All values below are estimates from a machine-learned model of what the named method would give, not calculations or measurements. Some random noise has been added.

Q: What is the surrogate r2SCAN+rVV10 separation energy per unit area (after relaxation, impurity kept on the side that minimizes the energy) for an interface holding H at a coverage of 0.65 ML between Au(111) and Sr-ended SrHfO3(101) (orthorhombic perovskite structure) (remark: this method failed a lab check: a work of adhesion's change between two substrates)? A: 1.26 J/m².
For the Ag(111)/Ti-ended Mn5Si3-type Ti5Si3(0001) boundary decorated with a sheet density of 1.0e15 Cl atoms per cm² (remark: this method has passed no lab check, and failed one on pairs that react), the film-substrate work of separation (including relaxation, with the impurity remaining on the surface where it is more stable) at the surrogate r2SCAN+rVV10 level of theory is 0.6 J/m².
Property: best-site segregation energy; system: the La5Si3 (relaxed from COD 1531377)/Si(001) interface with substitutional Te on the Si site (remark: an idealized interface); surrogate r2SCAN value: -2.7 eV.
The pair stabilization energy (energy saved by combining two neutral defects into a neutral complex) that surrogate HSE06 assigns to Br on the C sublattice as a nearest neighbour of a single Pd interstitial in C (Fd-3m) is 1.5 eV.
The predicted complex binding energy (sum of the two neutral formation energies minus that of the neutral pair) for a defect pair in germanium with Al occupying one Ge site next to the Cl-on-Ge substitution, using surrogate HSE06, is 1.46 eV.
